Estimated by a model fitted to DFT

crystal	functional	remark	result
Ta(110) on top of Ta-terminated Ta2B(001)	ML-r2SCAN+rVV10	this method has passed no lab check, and failed one on pairs that react	interface separation energy 4.96 J m⁻²
trigonal TiTe2(0001)/monoclinic Cu6Sn5(100)	ML-r2SCAN+rVV10	-	work of separation per unit area 0.6 J m⁻²
tetragonal Sn(101)/orthorhombic Pb3O4(110)	ML-r2SCAN+rVV10	this method failed a lab check: work of separation	work of separation per unit area 0.73 J m⁻²
antifluorite Rh2P(100)/cubic Cu3TaSe4(100)	ML-r2SCAN+rVV10	this method failed a lab check: work of separation	work of separation per unit area 1.89 J m⁻²
orthorhombic IrSi(011)/B2 YbIn(100)	ML-r2SCAN+rVV10	-	work of separation per unit area 2.63 J m⁻²
D03 Fe3Si(111)/TiSi2(021) (Cmcm)	ML-r2SCAN+rVV10	-	work of separation per unit area 4.05 J m⁻²
Mg(0001) on top of La-terminated La2SiO5(010)	ML-r2SCAN+rVV10	this method failed a lab check: a work of adhesion's change between two substrates	interface separation energy 0.85 J m⁻²
sodalite-type Ca4Al6O13(100)/cubic NaCl(100)	ML-r2SCAN+rVV10	-	work of separation per unit area 0.52 J m⁻²
P-31m Ta2N(0001) on Fm-3m Ni(111)	ML-r2SCAN+rVV10	-	work of separation per unit area 5.66 J m⁻²
Pm-3m HoMg(110) on P6322 Ni3N(11-21)	ML-r2SCAN+rVV10	-	work of separation per unit area 3.68 J m⁻²
hexagonal YSi2(11-20)/cubic BAs(111)A	ML-r2SCAN+rVV10	this method failed a lab check: work of separation	work of separation per unit area 1.48 J m⁻²
hexagonal Hf(10-10)/hexagonal ScTe(10-13)	ML-r2SCAN+rVV10	-	work of separation per unit area 2.26 J m⁻²